Machine-learning estimates, not calculations

According to ML-r2SCAN+rVV10, tetragonal MnPd(001)/L12 ThRh3(100) has a work of separation of 5.5 J/m².
At the ML-r2SCAN+rVV10 level, Pt(111) in contact with Li3PO4(010) (lithiophosphate type) (remark: this method failed a lab check: a work of adhesion's change between two substrates) shows a work of separation of 0.8 J/m².
According to ML-r2SCAN+rVV10, bcc Ta(110)/cubic GaSb(110) (remark: this method failed a lab check: work of separation) has a work of separation of 2.5 J/m².
According to ML-r2SCAN+rVV10, hexagonal Pt2Ge(10-10)/rhombohedral RbTmS2(0001) (remark: this method failed a lab check: work of separation) has a work of separation of 0.4 J/m².
According to ML-r2SCAN+rVV10, rhombohedral ZnTiO3(0001)/c-BN(111)A has a work of separation of 2.8 J/m².
At the ML-r2SCAN+rVV10 level, tetragonal CdSnAs2(100)/monoclinic GaTe(20-1) shows a work of separation of 0.2 J/m².
At the ML-r2SCAN+rVV10 level, Sc(0001) on LaScO3(100) (orthorhombic perovskite structure) (remark: this method failed a lab check: a work of adhesion's change between two substrates) shows a work of separation of 2.2 J/m².
At the ML-r2SCAN+rVV10 level, Ir(111) in contact with NiGe(111) (MnP type) (remark: this method has passed no lab check, and failed one on pairs that react) shows a work of separation of 3.7 J/m².
According to ML-r2SCAN+rVV10, TaN(11-20) (P-6m2)/tetragonal Cu2CdGeSe4(103) (remark: this method failed a lab check: work of separation) has a work of separation of 2.2 J/m².
At the ML-r2SCAN+rVV10 level, P6/mmm TiB2(10-11) on Pnma PtSi(101) shows a work of separation of 3 J/m².
At the ML-r2SCAN+rVV10 level, cubic TiRu(111)/hexagonal Hf2S(0001) shows a work of separation of 4.8 J/m².
According to ML-r2SCAN+rVV10, tetragonal BaAl2Te4(100)/PbFCl-type BaHCl(101) has a work of separation of 0.3 J/m².